Values estimated by a neural network for materials that may not exist (not simulated directly):

We ran ML-DFT (r2SCAN) on Sc3Ag2Zn3 (P-62m) and found that its E_f is -0.3 eV atom⁻¹.